Estimates for ideal, clean interfaces

According to surrogate r²SCAN+rVV10, TaO2(110)/Nd2O3(01-11) (remark: this method failed a lab check: work of separation) has a work of separation of 1.95 J/m².

At the surrogate r²SCAN+rVV10 level, the Ta2C(0001)/Sc(0001) interface (remark: this method has passed no lab check, and failed one on pairs that react) shows a work of separation of 4.12 J/m².

According to surrogate r²SCAN+rVV10, LaSb(100)/Ni3S2(10-11) has a work of separation of 1.2 J/m².

At the surrogate r²SCAN+rVV10 level, LaRhO3(100)/Sn2S3(101) shows a work of separation of 0.86 J/m².

At the surrogate r²SCAN+rVV10 level, TaNi2(112)/PtS2(0001) (remark: this method failed a lab check: work of separation) shows a work of separation of 2.07 J/m².

According to surrogate r²SCAN+rVV10, Ti3AlC(100)/Sr3Sn2O7(100) (remark: this method failed a lab check: work of separation) has a work of separation of 1.82 J/m².

At the surrogate r²SCAN+rVV10 level, Cu3Sn(100)/NbPd3(001) shows a work of separation of 3.4 J/m².

At the surrogate r²SCAN+rVV10 level, P63/mcm Y5Ge3(10-10) on Immm V3B4(110) shows a work of separation of 3.12 J/m².